Estimated by a model fitted to DFT

Task: estimate the ML-r2SCAN+rVV10 result for hexagonal WB2(10-12)/tetragonal YPO4(110) (remark: this method failed a lab check: work of separation).
Answer: work of separation per unit area 0.95 J m⁻²